Learned estimates of DFT results (not simulated directly):

crystal	symmetry	theory	isochoric specific heat capacity (298 K) [J g⁻¹ K⁻¹]
N4SiWZn	R-3	ML-r2SCAN	0.35
cobalt gallium phosphide (CoGaP)	P4/nmm	ML-r2SCAN	0.42
intermetallic SrPt3	Pm-3m	ML-r2SCAN	0.14
sodium manganese fluoride (Na2MnF6)	P-3m1	ML-r2SCAN+U	0.86
cesium sodium vanadium sulfide (CsNaVS3)	C2/m	ML-r2SCAN+rVV10	0.45
Fe2S3	Pna21	ML-r2SCAN+U	0.53
As2O6S	P21212	ML-r2SCAN+rVV10	0.55
BiAs3Se6	P21/m	ML-r2SCAN+rVV10	0.26